* VS<sub>2</sub>/BiOBr monolayer contact: ML-r2SCAN+rVV10 unrelaxed work of separation 0.25 J/m²
* MoSi<sub>2</sub>(110)/PdS<sub>2</sub> monolayer contact: ML-r2SCAN+rVV10 unrelaxed work of separation 1.56 J/m²
* monolayer BiOI on HfTe2: ML-r2SCAN+rVV10 unrelaxed work of separation 0.21 J/m²
* Bi(0001)/SnS monolayer contact: ML-r2SCAN+rVV10 unrelaxed work of separation 0.38 J/m²
* monolayer MoS2 on CuZn(110): ML-r2SCAN+rVV10 unrelaxed work of separation 0.66 J/m²
* W(111)/GaSe monolayer contact: ML-r2SCAN+rVV10 unrelaxed work of separation 3.66 J/m²
* Cd(0001)/SnS<sub>2</sub> monolayer contact: ML-r2SCAN+rVV10 unrelaxed work of separation 0.55 J/m²
* In(001)/SnS<sub>2</sub> monolayer contact: ML-r2SCAN+rVV10 unrelaxed work of separation 0.86 J/m²
* monolayer WSSe (Se side down) on Zr(0001): ML-r2SCAN+rVV10 unrelaxed work of separation 1.70 J/m²
* Cu(100)/GaS monolayer contact: ML-r2SCAN+rVV10 unrelaxed work of separation 0.71 J/m²
* Ti(0001)/MoS<sub>2</sub> monolayer contact: ML-r2SCAN+rVV10 unrelaxed work of separation 2.98 J/m²
* monolayer SnS on Ti3C2Cl2: ML-r2SCAN+rVV10 unrelaxed work of separation 0.25 J/m²
* monolayer SnS on As(01-12): ML-r2SCAN+rVV10 unrelaxed work of separation 0.41 J/m²
* Mg(10-10)/PtS<sub>2</sub> monolayer contact: ML-r2SCAN+rVV10 unrelaxed work of separation 1.71 J/m²
* VTe<sub>2</sub>/WSe<sub>2</sub> monolayer contact: ML-r2SCAN+rVV10 unrelaxed work of separation 0.29 J/m²
* Ru(11-20)/SnS<sub>2</sub> monolayer contact: ML-r2SCAN+rVV10 unrelaxed work of separation 7.41 J/m²